Machine-learning estimates, not calculations

formula	method	remark	work of separation [J/m²]
RuAl(110) on NiSi(210) (MnP type)	ML-estimated r2SCAN+rVV10	this method has passed no lab check, and failed one on pairs that react	3.74
cubic In2O3(110) covered by C-type Lu2O3(110)	ML-estimated r2SCAN+rVV10	-	2.78
B20 PdGa(110) covered by β-W(100)	ML-estimated r2SCAN+rVV10	-	4.18
Fm-3m YP(100) on F-43m AlP(110)	ML-estimated r2SCAN+rVV10	this method failed a lab check: work of separation	0.69
cubic ZnSe(110) covered by tetragonal Ba2ZrO4(001)	ML-estimated r2SCAN+rVV10	-	0.46
P42/mnm TiO2(110) on R-3m CaCN2(01-12)	ML-estimated r2SCAN+rVV10	-	0.73
CuPd(110) on Ti2N(110) (anti-rutile type)	ML-estimated r2SCAN+rVV10	this method has passed no lab check, and failed one on pairs that react	3.66
P-6m2 WC(10-10) on I4/mmm WSi2(110)	ML-estimated r2SCAN+rVV10	-	3.98
hexagonal CdSe(0001)A covered by orthorhombic CsO(010)	ML-estimated r2SCAN+rVV10	-	0.64
1:2 ordered perovskite Ba3MgNb2O9(10-12) covered by hexagonal Cd(10-10)	ML-estimated r2SCAN+rVV10	this method failed a lab check: work of separation	0.78
I41md TaP(001) on Fm-3m Au(110)	ML-estimated r2SCAN+rVV10	-	3.88
B2 PrMg(110) covered by monoclinic Ti8Se3(001)	ML-estimated r2SCAN+rVV10	-	2.13
I-4 Ni3P(110) on Pm-3m AuZn(110)	ML-estimated r2SCAN+rVV10	-	2.4
half-Heusler NbFeSb(110) covered by CrB-type TaB(111)	ML-estimated r2SCAN+rVV10	this method failed a lab check: work of separation	3.49
orthorhombic SrZrO3(001) covered by rhombohedral CuAlO2(01-12)	ML-estimated r2SCAN+rVV10	-	1.59
hexagonal PtSb(10-11) covered by cubic YSe(100)	ML-estimated r2SCAN+rVV10	-	1.98
rhombohedral ZnPtF6(01-12) covered by orthorhombic NiGe(001)	ML-estimated r2SCAN+rVV10	this method failed a lab check: work of separation	0.94
Pmmn Cu3Sn(021) on I4/mcm CoSn2(100)	ML-estimated r2SCAN+rVV10	-	1.56
hexagonal Ru(10-10) covered by orthorhombic YGe(111)	ML-estimated r2SCAN+rVV10	-	3.5
cubic GaN(110) covered by cubic NaCl(110)	ML-estimated r2SCAN+rVV10	-	0.73
rhombohedral NaHF2(01-12) covered by hexagonal Nb2GaC(0001)	ML-estimated r2SCAN+rVV10	this method failed a lab check: work of separation	0.64
α-Al(110) covered by hexagonal Sc5Si3(0001)	ML-estimated r2SCAN+rVV10	-	2.69
rhombohedral Ti5Al2C3(0001) covered by tetragonal WB(001)	ML-estimated r2SCAN+rVV10	-	5.31
trigonal SrMg2Sb2(0001) covered by rhombohedral NaInSe2(01-12)	ML-estimated r2SCAN+rVV10	-	0.45